Estimated by a model fitted to DFT

formula; method; remark; interface separation energy [J m⁻²]
cubic SrTl(111)/rhombohedral Zr3O(0001); ML-estimated r²SCAN+rVV10; -; 2.33
Fm-3m LaH2(111) on Pnma BaCO3(100); ML-estimated r²SCAN+rVV10; this method failed a lab check: work of separation; 0.73